Estimated by a model fitted to DFT

Formula & Theory & Interfacial work of separation [J/m²] \\
\hline
Pnma palladium monogermanide (101) on top of Pnma palladium monosilicide (111) & ML-predicted r2SCAN+rVV10 & 2.3 \\
Pnna tin tungstate (010) on top of F-43m boron nitride (110) & ML-predicted r2SCAN+rVV10 & 0.4 \\
P6/mmm scandium diboride (11-20) on top of Fd-3m YIr₂(100) & ML-predicted r2SCAN+rVV10 & 4.5 \\
Fm-3m praseodymium dihydride (111) on top of I4/mmm indium(110) & ML-predicted r2SCAN+rVV10 & 1.2 \\